Estimated by a model fitted to DFT

c-Si, (H(Si) + Se(Si)) complex / surrogate HSE06 / binding energy Eb (positive = bound) for Fermi level at the conduction band minimum 1.28 eV
InGaZnO4 (P2/m), Se on O's site next to W on In's site, an ordered alloy / estimated HSE06 / binding energy Eb (positive = bound) for neutral defects 0.16 eV
alpha-quartz SiO2 (P3221), (Al(Si) + Y(Si)) complex / ML-predicted HSE06 / binding energy Eb (positive = bound) for (Al(Si)–Y(Si))¹⁺ from Al(Si)⁰ + Y(Si)¹⁺ 1.38 eV
zinc-blende GaAs, (Na(Ga) + Zn(Ga)) complex / ML-estimated HSE06 / binding energy Eb (positive = bound) for (Na(Ga)–Zn(Ga))³⁻ from Na(Ga)²⁻ + Zn(Ga)¹⁻ -0.59 eV